Estimates from a network trained on simulations for real and hypothetical materials (not simulated directly):

formula & symmetry & method & result \\
\hline
V3Sn2Ge & P6/mmm & ML-DFT (r2SCAN) & bare plasma frequency ω_pl 2.67 eV \\
Fe2VSi & R-3c & ML-r2SCAN, from the Fermi surface & ⟨ω_p⟩ 3.26 eV \\
La2Mg3Sc2Cu6Au17 & P-1 & ML-DFT (r2SCAN) & bare plasma frequency ω_pl 3.79 eV \\
CeRh5Ga4 & P4/mmm & ML-DFT (r2SCAN) & bare plasma frequency ω_pl 3.47 eV \\
Ca4IrGa3 & Pmm2 & ML-DFT (r2SCAN) & bare plasma frequency ω_pl 3.28 eV \\
VNi4Pt3 & I4/mmm & ML-DFT (r2SCAN) & bare plasma frequency ω_pl 3.80 eV \\
In5Pt6Al & Cmmm & ML-DFT (r2SCAN) & bare plasma frequency ω_pl 6.75 eV \\
DyPt8P2 & C2/m & ML-DFT (r2SCAN) & bare plasma frequency ω_pl 3.63 eV \\
CaRu2In3 & Cmcm & ML-DFT (r2SCAN) & bare plasma frequency ω_pl 3.12 eV \\
Ti2FePt9 & P4/mmm & ML-DFT (r2SCAN) & bare plasma frequency ω_pl 2.64 eV \\
NbFe3Ni12 & P4/mmm & ML-DFT (r2SCAN) & bare plasma frequency ω_pl 2.94 eV \\
PtCu4Au & F-43m & ML-DFT (r2SCAN) & bare plasma frequency ω_pl 6.05 eV \\
BaTaAs2 & R-3m & ML-DFT (r2SCAN) & bare plasma frequency ω_pl 3.64 eV \\
Ag2Ga4Al & R-3m & ML-DFT (r2SCAN) & bare plasma frequency ω_pl 7.91 eV \\
Pd4Si3In2 & C2/m & ML-DFT (r2SCAN) & bare plasma frequency ω_pl 4.90 eV \\
FeGa5Zn4 & P4/mmm & ML-DFT (r2SCAN) & bare plasma frequency ω_pl 6.43 eV \\
ScMgInGe2 & P3m1 & ML-DFT (r2SCAN) & bare plasma frequency ω_pl 1.76 eV \\
Sc2Ir3Rh6N & Cmmm & ML-DFT (r2SCAN) & bare plasma frequency ω_pl 4.82 eV \\
Li2ZrGeO & P4/mmm & ML-DFT (r2SCAN) & plasma energy ħω_p (r2SCAN) 1.93 eV \\
CaLaCu6Pd7Pt4 & P-6m2 & ML-DFT (r2SCAN) & bare plasma frequency ω_pl 3.37 eV \\
HfMn2Te6 & C2/m & ML-DFT (r2SCAN) & bare plasma frequency ω_pl 2.44 eV \\
La2PdGa7 & P4mm & ML-DFT (r2SCAN) & bare plasma frequency ω_pl 3.37 eV \\
IrPd9Se20 & P-1 & ML-r2SCAN+rVV10 & bare plasma frequency ω_pl 1.92 eV \\
Sc6Nb8Zn2Ga3 & P-62m & ML-DFT (r2SCAN) & bare plasma frequency ω_pl 2.49 eV \\